{"formula": "Ta₃O₇F", "sg": "Cm, no. 8", "xc": "ML-r²SCAN", "wavenumber of the most intense infrared band [cm⁻¹]": 533}
{"formula": "BeGaAlTe₂Se₂", "sg": "P1, no. 1", "xc": "ML-r²SCAN+rVV10 and r²SCAN", "wavenumber of the most intense infrared band [cm⁻¹]": 424}
{"formula": "AgCdSbSe4", "sg": "I-4", "xc": "ML-r²SCAN", "wavenumber of the most intense infrared band [cm⁻¹]": 205}
{"formula": "La₂YMo₃O₁₂F₃", "sg": "C2/m, no. 12", "xc": "ML-r²SCAN", "wavenumber of the most intense infrared band [cm⁻¹]": 765}
{"formula": "ordered Mg₀.₂₅Cd₀.₇₅O", "sg": "I4̄2m, no. 121", "xc": "ML-r²SCAN+rVV10 and r²SCAN", "wavenumber of the most intense infrared band [cm⁻¹]": 399}
{"formula": "Sb₂KVTe₄", "sg": "P4̄2m, no. 111", "xc": "ML-r²SCAN+rVV10 and r²SCAN", "wavenumber of the most intense infrared band [cm⁻¹]": 128}
{"formula": "ordered Cd₀.₂₅Mg₀.₇₅O", "sg": "P3m1, no. 156", "xc": "ML-r²SCAN", "wavenumber of the most intense infrared band [cm⁻¹]": 430}
{"formula": "BeP₂C₂", "sg": "Pmmn, no. 59", "xc": "ML-r²SCAN", "wavenumber of the most intense infrared band [cm⁻¹]": 1054}
{"formula": "CuTe₂O₆F₂", "sg": "P1̄, no. 2", "xc": "ML-r²SCAN+rVV10 and HSE06", "wavenumber of the most intense infrared band [cm⁻¹]": 656}
{"formula": "Rb₂Na₃Cr₅F₂₀", "sg": "Pmm2, no. 25", "xc": "ML-r²SCAN+U and HSE06", "wavenumber of the most intense infrared band [cm⁻¹]": 557}
{"formula": "NaMgAlAs2", "sg": "P2/m", "xc": "ML-r²SCAN+rVV10 and r²SCAN", "wavenumber of the most intense infrared band [cm⁻¹]": 301}
{"formula": "InAl(BO₃)₂", "sg": "R3̄, no. 148", "xc": "ML-r²SCAN+U and HSE06", "wavenumber of the most intense infrared band [cm⁻¹]": 1264}
{"formula": "ScGeS₃", "sg": "P3̄1m, no. 162", "xc": "ML-r²SCAN+rVV10 and r²SCAN", "wavenumber of the most intense infrared band [cm⁻¹]": 297}
{"formula": "Mg₃B₁₄O₂₄", "sg": "Cm, no. 8", "xc": "ML-r²SCAN", "wavenumber of the most intense infrared band [cm⁻¹]": 1020}
{"formula": "H₂₃C₁₈N₃Cl₄O₁₁", "sg": "P1̄, no. 2", "xc": "ML-r²SCAN+rVV10 and r²SCAN", "wavenumber of the most intense infrared band [cm⁻¹]": 2746}
{"formula": "FeSr₂S₄", "sg": "Cm, no. 8", "xc": "ML-r²SCAN and PBEsol+U", "wavenumber of the most intense infrared band [cm⁻¹]": 303}
{"formula": "AgMgAsS₄", "sg": "Pna2₁, no. 33", "xc": "ML-r²SCAN", "wavenumber of the most intense infrared band [cm⁻¹]": 371}
{"formula": "Cs₂Sm₂GeAsSe₈", "sg": "P2₁, no. 4", "xc": "ML-r²SCAN+rVV10 and r²SCAN", "wavenumber of the most intense infrared band [cm⁻¹]": 222}
{"formula": "Cs₂Gd₂ZrGe₂O₁₀", "sg": "C2/m, no. 12", "xc": "ML-r²SCAN", "wavenumber of the most intense infrared band [cm⁻¹]": 558}
{"formula": "Sb₂Te₂S", "sg": "R3m, no. 160", "xc": "ML-r²SCAN+rVV10 and r²SCAN", "wavenumber of the most intense infrared band [cm⁻¹]": 50.1}
{"formula": "CsTlO₂", "sg": "R3̄m, no. 166", "xc": "ML-r²SCAN", "wavenumber of the most intense infrared band [cm⁻¹]": 213}
{"formula": "SiAs₂", "sg": "Pnma, no. 62", "xc": "ML-r²SCAN+rVV10 and r²SCAN", "wavenumber of the most intense infrared band [cm⁻¹]": 362}
{"formula": "DyY3S6", "sg": "P21/m", "xc": "ML-r²SCAN+rVV10 and r²SCAN", "wavenumber of the most intense infrared band [cm⁻¹]": 211}
{"formula": "RbNaCoMnSe₃", "sg": "P2₁, no. 4", "xc": "ML-r²SCAN", "wavenumber of the most intense infrared band [cm⁻¹]": 221}